Approximate values: calculated results with some random noise added.

For the lowest energy found relative to the nearest pair (charge -1, 3.74 Å apart) for the Sr–F complex (Sr$_\text{Hf}$–F$_\text{O}$) in monoclinic HZO (Pc, an ordered alloy), the approximate r²SCAN value is about 0.44 eV.
Using approximate HSE06, we find that the segregation energy (from the interior of Si) for interstitial Cu at the GaP/Si(001) interface (1.69×10¹⁴ per cm²) is about 0.01 eV.
Turning to the O–S complex (O$_\text{i}$–S$_\text{O}$) in monoclinic hafnia (remark: S_O–O_i(+6) has rearranged away from the named sites; S_O–O_i(+6) may not be converged; S_O–O_i(+4) has rearranged away from the named sites), the approximate PBE0 transition level above valence band (+6/+4) amounts to about 0.94 eV.
The table lists the approximate HSE06 binding energy (positive if they attract) (between neutral defects) for the H–S complex (H$_\text{i}$–S$_\text{O}$) in wurtzite zinc(II) oxide (P6$_{3}$mc) as 0.13 eV.
Q: What is the approximate r²SCAN transition level above valence band (-1/-2) for a tin–oxygen divacancy (V$_\text{Sn}$–V$_\text{O}$) in cassiterite (stannic oxide) (remark: v_O–v_Sn can rearrange into a lower defect)? A: 1.34 eV.
The approximate HSE06 functional places the metastable transition level below conduction band (0/-1) for the H–La complex (H$_\text{i}$–La$_\text{Zr}$) in monoclinic HZO (Pc, an ordered alloy) at 0.2 eV.
For the migration barrier (along [0 0 1]) for Sn$_\text{i}$ migration in zircon-type ZrSiO$_{4}$ (I4$_{1}$/amd, 4+ charge state) (remark: In r2SCAN a form with the displaced host atom further from the guest, or the host further rearranged, lies up to 0.6 eV below the lowest compact form), the approximate r²SCAN value is 0.9 eV.
The value we adopt for the approximate HSE06 transition level above valence band (+1/0) of the vacancy–F complex (V$_\text{Sn}$–F$_\text{O}$) in rutile stannic oxide (remark: the host may rearrange around F_O–v_Sn(+1); the host may rearrange around F_O–v_Sn(0); F_O–v_Sn can rearrange into a lower defect) is 1.11 eV.
The value we adopt for the approximate r²SCAN segregation energy at the deepest site of Ni-doped Al at 500 K is about -1.2 eV.
Approximate r²SCAN segregation energy (from the interior of GaN) for Sb in place of N at the interface of In0.25Ga0.75N on GaN(0001) (0.71×10¹⁴ per cm²): -0.82 eV.
Modelling the H–C complex (H$_\text{i}$–C$_\text{Si}$) in 4H-silicon carbide with approximate r²SCAN, one finds that the binding energy (positive if they attract) (C_Si(0) + H_i(0) → C_Si–H_i(0)) is 2.26 eV.
For the segregation energy per defect of the Rh Σ13(320) GB with interstitial S (site 1), substitutional Si (expanded site) and substitutional P (compressed site), approximate HSE06 (Ansatz, on a learned potential's structure, coarse mesh) yields about -1.2 eV.
